Machine-learning estimates, not calculations

crystal, method, remark, interfacial work of separation [J/m2]
Au(111) (Fm3̄m) on top of KHoS₂(0001) (R3̄m), ML-estimated r²SCAN+rVV10, this method failed a lab check: work of separation, 0.39
Pnnm Pd2B(110) on Fm-3m Ag(100), ML-estimated r²SCAN+rVV10, -, 2.29